Approximate values: calculated results with some random noise added.

At the approximate r²SCAN+rVV10 with HSE06 band edges level, the barrier height for holes going from Ba$_2$TiO$_4$ to SrN$_2$O$_6$ for the Ba$_2$TiO$_4$(10$\bar{1}$)/SrN$_2$O$_6$(110) interface is about 2.16 eV.
Approximate HSE06 puts the E$_{bind}$ for neutral pair from neutral constituents (positive = bound) for Be on Ga's site next to Si on In's site in CuAu-I ordered InGaAs2 (P-4m2, an ordered alloy) at about 0.90 eV.
Going by approximate HSE06, the E$_{bind}$ for neutral pair from neutral constituents (positive = bound) for La on Zr's site next to Sr on Hf's site in HfZrO4 (Pc, an ordered alloy) should be 0.5 eV.
What does approximate HSE06 give for the charge-state transition level (2+/+) referenced to the VBM of the Hf–vacancy complex (Hf$_\text{Y}$–V$_\text{Y}$) in C-type yttrium(III) oxide (remark: the host may rearrange around Hf_Y–v_Y(+2); the host may rearrange around Hf_Y–v_Y(+1))? 1.0 eV.
For C on O's site next to Ca on Zr's site in monoclinic ZrO2 (P21/c), the approximate HSE06 metastable charge-state transition level (2−/3−) referenced to the VBM is about 3.7 eV.
With exchange and correlation described by approximate PBE0, the charge-state transition level (0/−) referenced to the VBM for the Al–vacancy complex (Al$_\text{La}$–V$_\text{La}$) in hexagonal lanthanum(III) oxide (P$\bar{3}$m1) (remark: the host may rearrange around Al_La–v_La(0); the host may rearrange around Al_La–v_La(-1); Al_La–v_La can rearrange into a lower defect) is about 1.82 eV.
Going by approximate r²SCAN, the upper limit of the migration energy for three-dimensional diffusion for Br$_\text{i}$ diffusion in β-gallia (1- charge state) (remark: In r2SCAN a form with the displaced host atom further from the guest, or the host further rearranged, lies up to 0.2 eV below the lowest compact form) should be about 3.0 eV.
For the C–Mg complex (C$_\text{O}$–Mg$_\text{Zr}$) in monoclinic zirconium oxide (P2$_1$/c), the approximate HSE06 E$_{bind}$ for neutral pair from neutral constituents (positive = bound) is about 4.62 eV.
The entry for the Mg–Si complex (Mg$_\text{Si}$–Si$_\text{N}$) in β-trisilicon tetranitride (P6$_3$/m) records the approximate HSE06 E$_{bind}$ for neutral pair from neutral constituents (positive = bound) as 5.90 eV.
As for Mo Σ3(111) GB + O_i (site 1, 2× cell), the grain boundary segregation energy per defect with approximate LDA (VASP, on a learned potential's structure, mesh ang: 32) comes out at -2.92 eV.
Approximate HSE06 + SOC barrier height for holes going from ZnS$_{0.25}$Se$_{0.75}$ to In$_{0.25}$Al$_{0.5}$Ga$_{0.25}$P for ZnS0.25Se0.75/In0.25Al0.5Ga0.25P on GaAs0.625P0.375(110): -0.27 eV.
Our approximate r²SCAN estimate of the E$_{bind}$ for Hf$_\text{Si}$[0] + V$_\text{O}$[0] → (Hf$_\text{Si}$-V$_\text{O}$)[0] (positive = bound) for the Hf–vacancy complex (Hf$_\text{Si}$–V$_\text{O}$) in quartz (silicon(IV) oxide) (P3$_2$21) is about 0.34 eV.
In the case of the La$_2$O$_2$S(01$\bar{1}$1)/La$_2$O$_2$Se(01$\bar{1}$1) interface, the barrier height for holes going from La$_2$O$_2$S to La$_2$O$_2$Se from approximate r²SCAN+rVV10 with HSE06 band edges is -1.0 eV.
For the E$_{bind}$ for neutral pair from neutral constituents (positive = bound) for the P–Sn complex (P$_\text{Ge}$–Sn$_\text{Ge}$) in diamond-cubic germanium (Fd$\bar{3}$m), the approximate HSE06 value is 0.1 eV.
The predicted migration barrier along [0 1 0] for Sn$_\text{i}$ diffusion in β-gallia (2+ charge state), using approximate HSE06, is 0.9 eV.
With the approximate r²SCAN+rVV10 with HSE06 band edges functional, the barrier height for holes going from BaCl$_2$ to SnO$_2$ for the BaCl$_2$(100)/SnO$_2$(100) interface works out to 0.5 eV.
